| crystal | symmetry | case | theory | adsorption energy of OH calculated with the RPBE functional [eV] |
|---|---|---|---|---|
| LuTi2Zn2IrPd2 | Cmmm | (010) surface | ML-RPBE | -1.32 |